Task: estimate the ML-r²SCAN result for La24V3Co16Ni2 (space group P-62m).
Answer: plasma frequency 1.60 eV

Task: estimate the ML-r²SCAN result for Sc3Ni20B6 (space group Fm-3m).
Answer: plasma frequency 2.60 eV

Task: estimate the ML-r²SCAN result for Sr2MgCoGe4Ir2 (space group I4mm).
Answer: plasma frequency 3.43 eV

Task: estimate the ML-r²SCAN result for ScZrTiB6 (space group P6mm).
Answer: plasma frequency 4.64 eV

Task: estimate the ML-r²SCAN result for hexagonal Pd₈Te (space group P-62m, No. 189).
Answer: plasma frequency 3.57 eV

Task: estimate the ML-r²SCAN result for monoclinic IrAl₂Si₂ (space group C2/m, No. 12).
Answer: plasma frequency 4.44 eV

Task: estimate the ML-r²SCAN result for trigonal MgTl₄In₄Bi₆Pb (space group P3m1, No. 156).
Answer: plasma frequency 2.47 eV

Task: estimate the ML-r²SCAN result for LaTmCo12Sn6Au6 (space group P4/nmm).
Answer: plasma frequency 2.91 eV

Task: estimate the ML-r2SCAN+rVV10 result for Zr4Sb2Bi5 (space group C2/m).
Answer: plasma frequency 2.82 eV

Task: estimate the ML-r²SCAN result for trigonal Mg₇Ga₅Ni₃Ge₃ (space group P-3m1, No. 164).
Answer: plasma frequency 4.18 eV

Q: What does ML-r²SCAN give for Sc15Mn3BRh (space group C2/m)?
A: The plasma frequency is 1.30 eV.

Q: What does ML-r²SCAN give for La6Sc5Mn36In3P21 (space group P4/mmm)?
A: The plasma frequency is 1.49 eV.

Q: What does ML-r²SCAN give for monoclinic Ge₃Zn₄Al₂ (space group C2/m, No. 12)?
A: The plasma frequency is 5.78 eV.

Q: What does ML-r²SCAN give for monoclinic HfPd₅Sb₂ (space group P2₁, No. 4)?
A: The plasma frequency is 2.59 eV.

Task: estimate the ML-r²SCAN result for hexagonal Mo₂AuB (space group P6₃/mmc, No. 194).
Answer: plasma frequency 4.47 eV

Q: What does ML-r²SCAN give for Y3Sn2 (space group P4/mbm)?
A: The plasma frequency is 2.35 eV.